Estimated by a model fitted to DFT

bixbyite In2O3, Fe interstitial migration, q = +4 by surrogate hybrid DFT (HSE06) → migration barrier 1.25 eV